Task: estimate the ML-DFT-HSE06 result for the (10-12) facet of ZnSbPO<sub>6</sub> (P-31c) (from the bulk band edges).
Answer: valence band maximum below the vacuum level 9.39 eV

Q: What does ML-r2SCAN+rVV10 with HSE06 band edges give for Pb(001) on SnO2-ended BaSnO3(001) (cubic perovskite structure)?
A: The electron injection barrier is -0.16 eV.

Q: What does ML-r2SCAN+rVV10 give for tetragonal NbP(101) deposited on orthorhombic Tl<sub>2</sub>BeF<sub>4</sub>(100) (remark: this method failed a lab check)?
A: The separation work is 0.90 J m-2.

Task: estimate the ML-DFT-HSE06 result for RaBa<sub>3</sub>Te<sub>2</sub>O<sub>9</sub> (P-3m1).
Answer: predicted band gap E<sub>g</sub> 0.00 eV